{"formula": "NaNbₓSb₁₋ₓO₃ (x = 0.25)/LaScO₃ heterostructure, (001) orientation, at the in-plane lattice constant of CaSn₀.₂₅Ti₀.₇₅O₃", "xc": "an ML model of a dielectric-dependent hybrid+SOC", "remark": "this method failed a lab check", "valence band discontinuity ΔE_v (positive if higher in NaNb₀.₂₅Sb₀.₇₅O₃) [eV]": -0.9}
{"formula": "β-Ga₂O₃/β-(AlₓGa₁₋ₓ)₂O₃ (x = 0.625) heterostructure, (2̄01) orientation, at the in-plane lattice constant of β-AlScO₃", "xc": "an ML model of a dielectric-dependent hybrid+SOC", "remark": "this method failed a lab check", "valence band discontinuity ΔE_v (positive if higher in β-Ga₂O₃) [eV]": 0.3}